Machine-learning estimates, not calculations

[ML-HSE06] low quartz (SiO2), Sc–Li defect pair (Sc(Si)–Li(i)): binding energy (positive if they attract) (Sc_Si(-1) + Li_i(-1) → Sc_Si–Li_i(-2)) = 0.01 eV